Surrogate-model predictions

At the ML-predicted HSE level, a pair made of an interstitial vanadium atom and a substitutional Pd impurity in Si shows a binding energy (positive if they attract) (Pd_Si(0) + vanadium_i(+2) → Pd_Si–vanadium_i(+2)) of 0.86 eV.